Machine-learning estimates, not calculations

Q: What does estimated HSE06 give for the N-Sn pair (NO–SnHf) in m-HfO2?
A: The binding energy (positive if they attract) (Fermi level at mid-gap) is 0.3 eV.

Task: estimate the ML-estimated HSE06 result for the Co-S pair (CoC–SSi) in 4H-SiC [P63mc].
Answer: binding energy (positive if they attract) (Co_C(-1) + S_Si(+1) → Co_C–S_Si(0)) 2.05 eV